Estimates, from a fitted model

# ML-estimated forbidden gap [electronvolts]; ML-estimated Debye temperature [K]; ML-estimated elastic modulus [GPa]
Sr4RhSbO8: 2.1, 430, 160
K0.8Cu0.2GeTaS5: 1.8, 220, 36.4
BeS0.11O0.89: 7.3, 1000, 283
PbBiS2Br: 1.5, 160, 43.0
Bi2AgO3Cl: 2.4, 180, 44.8
KB3Se5: 2.7, 190, 27.7
Cs2SnI5.51Br0.49: 1.2, 100, 13.4
Cmc21 Li2Si0.97Ge0.03O3: 7.8, 730, 127